Within ML-r2SCAN, Ga2Zr6N (P2_1/c) is found to have a mass density of 6.63 g/cc.
CuAgSrSiSe4 (Cm) was studied in ML-r²SCAN+rVV10, where its predicted min. direct gap equals 1.13 eV.
FeIn2Ba6Sb3Te15 (Pmn2_1) was studied in ML-HSE06, where its birefringence equals 0.257.
BiInZn (F-43m) was studied in ML-r²SCAN+rVV10, where its longitudinal wave velocity equals 2.79 km/s.
Within ML-r2SCAN, CTiO3 (R3m) is found to have a largest squared electromechanical coupling coefficient for thickness vibration of 8.98 %.
Within ML-r2SCAN, Cu3TaAsSe2S (Cm) is found to have a highest phonon frequency ω_max of 382 cm-1.
Within ML-r²SCAN+rVV10, ZnAg2SiSe4 (I-4) is found to have an A^U of 0.70.
Mg3Hf2Zn (P4/mmm) was studied in ML-r2SCAN, where its mean ε2 over 800–2500 nm (interband only, no Drude term) equals 43.6.
In6ZnTi2 (C2/m) was studied in ML-r2SCAN, where its density of electronic states at ε_F equals 0.465 per eV per atom.
SiIn3 (P4_2/mnm) was studied in ML-r2SCAN, where its C66 equals 19.5 GPa.
Within ML-r2SCAN, SnPtZr2 (P4/mmm) is found to have a density of electronic states at ε_F of 0.71 per eV per atom.
Ni7H11MnN5O7 (P-1) was studied in ML-r²SCAN+rVV10 shifted to the HSE06 gap, where its absorption threshold for vertical transitions at α = 1 μm⁻¹ equals 2.52 eV.
Pd2VNb (P4/mmm) was studied in ML-r2SCAN, where its λ × ρ_0 equals 10.2 ×10⁻¹⁶ Ω m².
Ca3Be12AlSi5Au (P1) was studied in ML-r2SCAN, where its atomic volume equals 13.7 Å³ per atom.
Bi2Ag4MgLa (Amm2) was studied in ML-r2SCAN, where its bare Drude plasma energy equals 3.40 eV.
Ga4ZnY5 (P4/mmm) was studied in ML-r2SCAN, where its ε_2^inter(1.5 eV) equals 39.6.